Approximate values from a learned model (not first-principles results):

Crystal & Space group & Case & Method & Remark & Result \\
\hline
AsCu3Te4 & Pmn21 & (120) surface & ML-RPBE & - & ΔE_O (RPBE) 1.5 eV \\
MgSTe (Te content 62.5%)/CdSe, pseudomorphic on Al₀.₀₆₂₅Ga₀.₉₃₇₅Sb(110) & - & - & ML-HSE06 + SOC & this method failed a lab check & valence band discontinuity ΔEv (positive if higher in MgS₀.₃₇₅Te₀.₆₂₅) 0.1 eV \\
ScNiSi on Si(001), with segregated Sc & - & - & ML-r²SCAN with HSE06 band edges & this method failed a lab check & Schottky barrier height for electrons 0.2 eV \\
BaTiS3 & Pnma & S vacancy & ML-DD-RSH-CAM & further charges may be stable & ε(+/0) − Ev 1.2 eV \\